Values estimated by a neural network for real and hypothetical materials (not calculations):

We ran ML-r²SCAN on Yb2NpO6 (P42/mnm) and found that its energy of the lowest non-ferromagnetic order relative to the ferromagnetic state is -1 meV per magnetic atom.

We ran ML-r²SCAN on Ba3Hf2Al2Ga4Ag2Rh8 (P4/mmm) and found that its reflectance (λ = 550 nm) is 48.2 %.